Estimates for ideal, clean interfaces

crystal & functional & remark & ideal work of separation [J/m^2] \\
\hline
BaZnO$_{2}$ (01$\bar{1}$2) covered by CrB (010) & estimated r²SCAN+rVV10 & this method failed a lab check: work of separation & 2 \\
cubic TaN (100) covered by Zr$_{3}$AlN (010) & estimated r²SCAN+rVV10 & - & 3.27 \\
P63/mmc Er(10-11) on P63/mcm Zr5Al3C(10-11) & estimated r²SCAN+rVV10 & - & 2.95 \\
Pm-3m FeNi3(100) on R-3m Pt2Te3(0001) & estimated r²SCAN+rVV10 & - & 1.93 \\
Ag (111) covered by Cu$_{3}$Al (100) & estimated r²SCAN+rVV10 & - & 2.36 \\
Fd-3m ZrMo2(111) on P-3m1 Ta2C(0001) & estimated r²SCAN+rVV10 & - & 6.31 \\
MnSb (10$\bar{1}$1) covered by V$_{2}$B$_{3}$ (111) & estimated r²SCAN+rVV10 & - & 2.67 \\
SrS (100) covered by FePd (101) & estimated r²SCAN+rVV10 & this method failed a lab check: work of separation & 1 \\
ZnF$_{2}$ (101) covered by LaOS (110) & estimated r²SCAN+rVV10 & - & 0.84 \\
Mg$_{2}$GeO$_{4}$ (110) covered by CuCrO$_{2}$ (1$\bar{1}$02) & estimated r²SCAN+rVV10 & - & 1.05 \\
Fm-3m YH2(110) on Cmcm NiB(111) & estimated r²SCAN+rVV10 & - & 2.25 \\
ZrSiSe (001) covered by MgAg (110) & estimated r²SCAN+rVV10 & - & 0.86 \\
TiGe$_{2}$ (010) covered by V$_{2}$C (010) & estimated r²SCAN+rVV10 & - & 3.48 \\
Pnnm NiSb2(010) on Pn-3m SiC2N4(110) & estimated r²SCAN+rVV10 & this method failed a lab check: work of separation & 0.66 \\
Cd (0001) covered by ScSe (100) & estimated r²SCAN+rVV10 & - & 0.72 \\
Na (110) bonded to B-ended rhenium diboride-type ReB$_{2}$ (0001) & estimated r²SCAN+rVV10 & this method has passed no lab check, and failed one on pairs that react & 1.52 \\
BaNb$_{7}$O$_{9}$ (001) covered by HfRu (100) & estimated r²SCAN+rVV10 & - & 2.47 \\
KAuO$_{2}$ (011) covered by CuInS$_{2}$ (101) & estimated r²SCAN+rVV10 & - & 0.46 \\
TaB$_{2}$ (0001) covered by NdZn (111) & estimated r²SCAN+rVV10 & - & 3.91 \\
Rh (111) bonded to Ta-ended ε-Fe2N-type Ta$_{2}$N (10$\bar{1}$1) & estimated r²SCAN+rVV10 & this method has passed no lab check, and failed one on pairs that react & 5.66 \\
La$_{2}$O$_{2}$Te (103) covered by KTbS$_{2}$ (10$\bar{1}$4) & estimated r²SCAN+rVV10 & - & 1.06 \\
RbSmO$_{2}$ (10$\bar{1}$4) covered by KPrO$_{2}$ (10$\bar{1}$4) & estimated r²SCAN+rVV10 & - & 1.31 \\
Ca (001) bonded to sinoite-type Si$_{2}$N$_{2}$O (110) & estimated r²SCAN+rVV10 & this method failed its lab check & 2.36 \\
Zr$_{2}$Se (100) covered by MoP (10$\bar{1}$0) & estimated r²SCAN+rVV10 & - & 1.7 \\